Estimated by a model fitted to DFT

With ML-estimated r2SCAN+rVV10, we obtain for a film of B$_{13}$C$_{2}$ (0001) on TaIr$_{3}$ (111) a work of separation per unit area of 5 J/m².